Predictions of a model fitted to DFT for real and hypothetical materials.

With ML-r2SCAN+rVV10, we obtain for Cs3Rb9La3AuBr24 in P-1 an estimated band gap of 1.0 eV.
Calculations on Sr4In2PbSe8 in P21/c with ML-r2SCAN+rVV10 yield a me* of 0.6 m0.